Estimates for ideal, clean interfaces

hexagonal ZrNi3(0001) on a hexagonal Ti2AlC(0001) substrate
functional: ML-estimated r²SCAN+rVV10
ideal work of separation (W_sep): 4.52 J m⁻²